Output of a DFT surrogate for materials that may not exist (not first-principles results)

Task: estimate the ML model of a dielectric-dependent hybrid + SOC result for the BaHf$_{0.5}$Ge$_{0.5}$O$_3$/KNbO$_3$ interface on CaTiO$_3$(001) (remark: this method failed a lab check).
Answer: hole barrier from the first layer into the second -0.08 eV

Q: What does ML-hybrid DFT (HSE06) give for a (11-1) slab of monoclinic Y$_2$CaCO$_6$ (P2$_1$/c) (from the bulk band edges)?
A: The ionization potential is 6.65 eV.